The numbers that follow are not calculations or measurements: all are machine-learned estimates of what the specified method would give. Some random noise has been added.

The surrogate HSE06 functional places the defect-pair binding energy for one vanadium atom in an interstitial position and La substituting for Ge in adjacent positions in the SiGe, ordered as zinc blende (the real alloy is random) lattice (remark: all defects neutral) at 1.8 eV.
Surrogate HSE06 | Cr at a site normally held by Si as a nearest neighbour of the Ta_i defect in silicon (remark: all defects neutral) | pairwise binding energy | about 2.4 eV
If you need the relaxed work of adhesion for the Au(111)/B-type pentoxide-type Nb2O5(111) interface with an amount of B equivalent to 0.57 ML (remark: not checked against measurements), surrogate r2SCAN gives about 1.2 J/m2.
Note that the surrogate r2SCAN minimum segregation energy (interface minus semiconductor interior, at the most favourable site) for the HfNi2Si2/Si(111) interface with Sn on a host lattice site (remark: an idealized interface) is -0.15 eV.
For one Al atom in place of a host Si atom at the interface of amorphous Dy2O3 on SiGe(001) (remark: an idealized interface; a learned potential made the glass), the surrogate r2SCAN bulk-to-interface segregation energy is -0.44 eV.
Property: pair stabilization energy (energy saved by combining two neutral defects into a neutral complex); system: an extra Li atom between lattice sites paired with Si occupying one Ge site at nearest-neighbour distance in Ge (Fd-3m); surrogate HSE06 value: 0.1 eV.
The relaxed interfacial work of separation that surrogate r2SCAN assigns to the RuAl(110)/Sr-ended orthorhombic perovskite-type SrZrO3(101) junction incorporating 4.5 atoms/nm² of F (remark: not checked against measurements) is 0.77 J/m2.
Note on a defect pair in SiGe, ordered as zinc blende (the real alloy is random) with one W atom in place of a host Si atom next to a single Pd atom replacing Si (remark: all defects neutral): pairwise binding energy with surrogate HSE06 is 0.9 eV.
If surrogate HSE06 is used for a complex of the C_i defect and Zn on the Si sublattice at nearest-neighbour separation in SiGe, ordered as zinc blende (the real alloy is random), the resulting neutral binding energy (referenced to the two isolated neutral defects, positive if pairing is favoured) is 1.15 eV.
The surrogate r2SCAN+rVV10 relaxed separation work for the Ni(001)/β-gallia-type Ga2O3(010) interface after the addition of 6.5e14 atoms/cm² of C (remark: this method failed a lab check: a work of adhesion's change between two substrates) is 1.72 J/m².
Using surrogate HSE06, we find that the neutral-pair binding energy (positive when the pair is more stable than its separate neutral parts) for the 1NN complex of a single Cu atom replacing Zn with a single Pd interstitial in ZnTe (F-43m) is about 2.0 eV.
Surrogate HSE06 | one Pd atom in an interstitial position as a nearest neighbour of W on the Si sublattice in Si | complex binding energy (sum of the two neutral formation energies minus that of the neutral pair) | about 2.4 eV
Note that the surrogate HSE06 pair stabilization energy (energy saved by combining two neutral defects into a neutral complex) for one Na atom in an interstitial position and substitutional Ba on the Si site in adjacent positions in the SiGe, ordered as zinc blende (the real alloy is random) lattice is 1.9 eV.
For the pair dissociation energy (energy needed to split the neutral pair into isolated neutral defects) of a pair of adjacent defects in germanium comprising interstitial Nb and H on a host lattice site, surrogate HSE06 yields about 2.09 eV.
This section concerns the Pd_i defect placed at the TiSi (FeB type)-on-SiGe(110) interface (remark: an idealized interface), whose energy of segregation (dopant at the optimal interface site minus dopant in the semiconductor) in surrogate r2SCAN is -1.8 eV.
When Co(0001) deposited over a sheet density of 7.9e14 F atoms per cm² on sinoite-type Si2N2O(110) (remark: this method failed its lab check) is treated with surrogate r2SCAN+rVV10, the relaxed work of separation is 1.14 J/m2.
The value we adopt for the surrogate r2SCAN+rVV10 work of separation after relaxation of an interface holding 6.3 atoms of B per square nanometre between Cu(111) and TiSi-ended Mn5Si3-type Ti5Si3(0001) (remark: this method has passed no lab check, and failed one on pairs that react) is 3.5 J/m².
Within the surrogate r2SCAN+rVV10 approximation, the work of adhesion (energy per area to part the interface into relaxed surfaces, leaving the impurity where the energy is lower) for AgMg(110) on W2B(101) (CuAl2 structure) with 8.2 atoms/nm² of Cl where the two meet (remark: this method has passed no lab check, and failed one on pairs that react) takes the value 0.9 J/m².
